{"compound": "Ia-3 Lu2O3(110) on F-43m SiC(110)", "method": "ML-r2SCAN+rVV10 with HSE06 band edges", "valence band step from SiC to Lu₂O₃ [eV]": -1.93}